Mg<sub>3</sub>Sb<sub>2</sub>(0001) (P-3m1) grown on ZnO<sub>2</sub>H<sub>2</sub>(010) (P2<sub>1</sub>2<sub>1</sub>2<sub>1</sub>) was studied in ML-r2SCAN+rVV10, where its interfacial dipole equals -0.5 eV.
Within ML-r2SCAN+rVV10, Pd<sub>7</sub>Se<sub>4</sub>(100) (P2<sub>1</sub>2<sub>1</sub>2) grown on V<sub>2</sub>O<sub>5</sub>(001) (P2<sub>1</sub>/m) is found to have an interfacial dipole of -2.5 eV.
TiB<sub>2</sub>(10-11) (P6/mmm) grown on Ca<sub>2</sub>SnO<sub>4</sub>(010) (Pbam) was studied in ML-r2SCAN+rVV10, where its interfacial dipole equals 0.8 eV.
Pm-3m TbZn(110) on F-43m ZnSe(110) was studied in ML-r2SCAN+rVV10, where its interfacial dipole equals -0.7 eV.
Within ML-r2SCAN+rVV10, P4/nmm BiOF(001) on Fm-3m ZnO(100) is found to have an interfacial dipole of -0.4 eV.
R-3m Sr2NBr(0001) on P-62m SrP(10-10) was studied in ML-r2SCAN+rVV10, where its interfacial dipole equals 0.8 eV.
Within ML-r2SCAN+rVV10, SrTa<sub>2</sub>O<sub>6</sub>(001) (Pnma) grown on P(010) (Cmce) is found to have an interfacial dipole of -0.1 eV.
P213 PtAl(100) on Cmce Ba5Sb4(001) was studied in ML-r2SCAN+rVV10, where its interfacial dipole equals 2.4 eV.
Within ML-r2SCAN+rVV10, Ge(110) (Fd-3m) grown on MgF<sub>2</sub>(100) (P4<sub>2</sub>/mnm), lattice match 2 is found to have an interfacial dipole of -0.1 eV.
Within ML-r2SCAN+rVV10, MoC(10-10) (P-6m2) grown on BaCO<sub>3</sub>(001) (Pnma) is found to have an interfacial dipole of 1.3 eV.
Nd<sub>2</sub>O<sub>2</sub>Se(0001) (P-3m1) grown on Si(100) (Fd-3m) was studied in ML-r2SCAN+rVV10, where its interfacial dipole equals -1.9 eV.
C2/m Ga4GeO8(001) on P4/nmm ThOTe(001) was studied in ML-r2SCAN+rVV10, where its interfacial dipole equals 0.4 eV.
Within ML-r2SCAN+rVV10, Pm(0001) (P6<sub>3</sub>/mmc) grown on SrBi<sub>2</sub>Ta<sub>2</sub>O<sub>9</sub>(110) (Cmc2<sub>1</sub>) is found to have an interfacial dipole of -0.5 eV.
Ni<sub>3</sub>P(110) (I-4) grown on AuI(001) (P4<sub>2</sub>/ncm) was studied in ML-r2SCAN+rVV10, where its interfacial dipole equals 0.6 eV.
Ca<sub>2</sub>SiO<sub>4</sub>(100) (Pnma) grown on BaHCl(001) (P4/nmm) was studied in ML-r2SCAN+rVV10, where its interfacial dipole equals -1.4 eV.
Within ML-r2SCAN+rVV10, Fm-3m PbSe(100) on R-3m AgInO2(01-12), fit 2 is found to have an interfacial dipole of -0.3 eV.
Within ML-r2SCAN+rVV10, Pt(111) (Fm-3m) grown on K<sub>2</sub>Se<sub>3</sub>(100) (Cmc2<sub>1</sub>), lattice match 2 is found to have an interfacial dipole of 0.8 eV.
Within ML-r2SCAN+rVV10, CdP<sub>2</sub>(010) (Pna2<sub>1</sub>) grown on SiC(100) (F-43m) is found to have an interfacial dipole of -1.8 eV.
Within ML-r2SCAN+rVV10, C2/c Y2SiO5(10-1) on F-43m AlSb(110) is found to have an interfacial dipole of -1.0 eV.
LaInO<sub>3</sub>(001) (Pnma) grown on Bi<sub>2</sub>S<sub>3</sub>(100) (Pnma) was studied in ML-r2SCAN+rVV10, where its interfacial dipole equals -0.5 eV.
Within ML-r2SCAN+rVV10, Cu<sub>2</sub>SnTe<sub>3</sub>(010) (Imm2) grown on Bi<sub>2</sub>O<sub>2</sub>Se(112) (I4/mmm), lattice match 2 is found to have an interfacial dipole of 0.4 eV.
Within ML-r2SCAN+rVV10, KCl(110) (Fm-3m) grown on Ta<sub>3</sub>N<sub>5</sub>(001) (Cmcm) is found to have an interfacial dipole of -0.9 eV.
a Mo2C (101) [Pbcn]/K2PtCl6 (111) [Fm-3m] stack was studied in ML-r2SCAN+rVV10, where its interfacial dipole equals -1.1 eV.
Within ML-r2SCAN+rVV10, FeSb(10-10) (P6<sub>3</sub>/mmc) grown on MnF<sub>2</sub>(100) (P4<sub>2</sub>/mnm) is found to have an interfacial dipole of -0.6 eV.
Ca<sub>4</sub>Bi<sub>2</sub>O(001) (I4/mmm) grown on BaO(100) (Fm-3m) was studied in ML-r2SCAN+rVV10, where its interfacial dipole equals 2.6 eV.
Within ML-r2SCAN+rVV10, Ir<sub>3</sub>Ge<sub>7</sub>(100) (Im-3m) grown on BiScO<sub>3</sub>(010) (Cc) is found to have an interfacial dipole of 0.3 eV.
Within ML-r2SCAN+rVV10, Pnma YCuS2(100) on I4/mmm Sr4P2O(001) is found to have an interfacial dipole of 1.4 eV.
Within ML-r2SCAN+rVV10, HfO<sub>2</sub>(10-1) (P2<sub>1</sub>/c) grown on Ag<sub>3</sub>PO<sub>4</sub>(110) (P-43n) is found to have an interfacial dipole of 0.6 eV.
Within ML-r2SCAN+rVV10, HfO<sub>2</sub>(010) (Pbca) grown on Ga<sub>2</sub>O<sub>3</sub>(01-12) (R-3c) is found to have an interfacial dipole of 0.4 eV.
Within ML-r2SCAN+rVV10, V<sub>2</sub>AlC(0001) (P6<sub>3</sub>/mmc) grown on SnO<sub>2</sub>(100) (P4<sub>2</sub>/mnm) is found to have an interfacial dipole of -1.0 eV.
Within ML-r2SCAN+rVV10, NiGe(001) (Pnma) grown on Ba<sub>2</sub>CaWO<sub>6</sub>(001) (I4/m) is found to have an interfacial dipole of 2.2 eV.
Within ML-r2SCAN+rVV10, Ta<sub>2</sub>C(0001) (P-3m1) grown on Sc<sub>2</sub>S<sub>3</sub>(001) (Fddd) is found to have an interfacial dipole of 0.9 eV.